Estimated by a model fitted to DFT

## α-Al2O3 in R-3c, missing O atom beside Te at an O site
estimated HSE06 results
binding energy (positive if they attract) (between neutral defects): 1.11 eV

## polar orthorhombic HfO2, one P atom in place of a host Hf atom with the Ti_Hf substitutional defect as its nearest neighbour
ML-estimated HSE06 results
binding energy of the complex formed via P_Hf(+1) + Ti_Hf(+1) → P_Hf–Ti_Hf(+2): 0.49 eV